Machine-learning estimates, not calculations

[ML-r²SCAN+rVV10] Pb (001)/KCl (110) (rock salt structure) interface (remark: this method failed a lab check: a work of adhesion's change between two substrates): interfacial cleavage energy = 0.3 J m⁻²
[ML-r²SCAN+rVV10] V3Si (100) (Pm-3n)/Rb2S (111) (Fm-3m) (remark: this method failed a lab check: work of separation): work of separation (WoS) = 1 J m⁻²
[ML-r²SCAN+rVV10] TiB2 (10-11) (P6/mmm)/VTc (110) (Pm-3m): work of separation (WoS) = 5.2 J m⁻²
[ML-r²SCAN+rVV10] Ta5B6 (010) (Cmmm)/Ba2ZnBi2 (010) (Ibam) (remark: this method failed a lab check: work of separation): work of separation (WoS) = 1.5 J m⁻²
[ML-r²SCAN+rVV10] CdS (110) (F-43m)/Na2Se (111) (Fm-3m): work of separation (WoS) = 0.4 J m⁻²
[ML-r²SCAN+rVV10] TiC (100) (Fm-3m)/TiO2 (101) (P42/mnm) (remark: this method failed a lab check: work of separation): work of separation (WoS) = 1.2 J m⁻²
[ML-r²SCAN+rVV10] Fm-3m CaSe(100) on F-43m SiC(110): work of separation (WoS) = 0.6 J m⁻²
[ML-r²SCAN+rVV10] Ti2InN (0001) (P63/mmc)/CaHI (001) (P4/nmm) (remark: this method failed a lab check: work of separation): work of separation (WoS) = 0.5 J m⁻²
[ML-r²SCAN+rVV10] IrGe (011) (Pnma)/SrRuO3 (010) (Pnma): work of separation (WoS) = 1.8 J m⁻²
[ML-r²SCAN+rVV10] LiPd (10-10) (P-6m2)/YbSi2 (11-20) (P6/mmm): work of separation (WoS) = 2.8 J m⁻²
[ML-r²SCAN+rVV10] Au (001)/Re-terminated ReB2 (0001) (rhenium diboride structure) interface (remark: this method has passed no lab check, and failed one on pairs that react): interfacial cleavage energy = 3.6 J m⁻²
[ML-r²SCAN+rVV10] MgO2H2 (0001) (P-3m1)/SrZnF4 (101) (I41/a): work of separation (WoS) = 0.6 J m⁻²